A fitted model's guesses (not first-principles results):

- W(110)/S-terminated Ti2SC(0001) interface: ML-r²SCAN+rVV10 (remark: this method failed a lab check) interface separation energy 3.16 J m⁻²